These calculated values have been blurred a little, so none is exact

| formula | symmetry | case | functional | remark | result |
|---|---|---|---|---|---|
| cubic C | Fd-3m | (N_C + As_C) complex | approximate HSE | - | double donor level (+2/+1) above E_v 2.31 eV |
| alpha-GaN | - | (P_N + C_Ga) complex | approximate HSE | C_Ga–P_N(+1) can rearrange into a lower defect; C_Ga–P_N can rearrange into a lower defect; at or just beyond a band edge in HSE06 | donor level (+1/0) above E_v 3.29 eV |
| monoclinic InGaZnO4 | P2/m | (V_Ga + Zn_Ga) complex, atomically ordered alloy | approximate HSE | the host may rearrange around Zn_Ga–v_Ga(+2); Zn_Ga–v_Ga(+2) has rearranged away from the named sites; Zn_Ga–v_Ga(+1) can rearrange into a lower defect; the host may rearrange around Zn_Ga–v_Ga(+1) | double donor level (+2/+1) above E_v 0.1 eV |
| alpha-Al2O3 | R-3c | C on Al's site next to Zn on Al's site | approximate HSE | - | triple donor level (+3/+2) above E_v 0.03 eV |